| compound | functional | remark | predicted Tauc gap [eV] |
|---|---|---|---|
| amorphous Al₀.₄₇Zr₀.₃Hf₀.₁₇Te₀.₀₆O₁.₇₆₅ | ML-r²SCAN with HSE06's shift | a learned potential made the glass; this method failed a lab check | 4.94 |